# Machine-learning estimates (not simulated directly)

single-layer GeS on a ZrSiS electrode by ML-r²SCAN+rVV10 => energy per unit area to separate the interface into unrelaxed slabs 0.32 J m⁻²
single-layer MoSSe (Se side down) on a TiN (110) electrode by ML-r²SCAN+rVV10 => energy per unit area to separate the interface into unrelaxed slabs 1.11 J m⁻²
single-layer SnO on a graphite electrode by ML-r²SCAN+rVV10 => energy per unit area to separate the interface into unrelaxed slabs 0.22 J m⁻²
single-layer Bi2Te3 on a Pd (111) electrode by ML-r²SCAN+rVV10 => energy per unit area to separate the interface into unrelaxed slabs 1.86 J m⁻²
monolayer h-BN on Pd(110) by ML-r²SCAN+rVV10 => energy per unit area to separate the interface into unrelaxed slabs 0.74 J m⁻²
single-layer WSe2 on a V (110) electrode by ML-r²SCAN+rVV10 => energy per unit area to separate the interface into unrelaxed slabs 1.48 J m⁻²
single-layer ZrS2 on a WSi2 (110) electrode by ML-r²SCAN+rVV10 => energy per unit area to separate the interface into unrelaxed slabs 1.03 J m⁻²
single-layer BiOI on a Sn (100) electrode by ML-r²SCAN+rVV10 => energy per unit area to separate the interface into unrelaxed slabs 0.30 J m⁻²
monolayer BiOI on Cu3Au(111) by ML-r²SCAN+rVV10 => energy per unit area to separate the interface into unrelaxed slabs 0.47 J m⁻²
single-layer α-In2Se3 (octahedral In down) on a Td-MoTe2 electrode by ML-r²SCAN+rVV10 => energy per unit area to separate the interface into unrelaxed slabs 0.27 J m⁻²
single-layer α-In2Se3 (octahedral In down) on a NiSi2 (110) electrode by ML-r²SCAN+rVV10 => energy per unit area to separate the interface into unrelaxed slabs 0.71 J m⁻²
monolayer GaS on HfN(100) by ML-r²SCAN+rVV10 => energy per unit area to separate the interface into unrelaxed slabs 1.91 J m⁻²
single-layer MoTe2 on a Nb2CS2 electrode by ML-r²SCAN+rVV10 => energy per unit area to separate the interface into unrelaxed slabs 0.36 J m⁻²
single-layer PtS2 on a 1T-TaS2 electrode by ML-r²SCAN+rVV10 => energy per unit area to separate the interface into unrelaxed slabs 0.28 J m⁻²
monolayer α-In2Se3 (tetrahedral In down) on Pd(100) by ML-r²SCAN+rVV10 => energy per unit area to separate the interface into unrelaxed slabs 1.85 J m⁻²
single-layer α-In2Se3 (tetrahedral In down) on a VTe2 electrode by ML-r²SCAN+rVV10 => energy per unit area to separate the interface into unrelaxed slabs 0.24 J m⁻²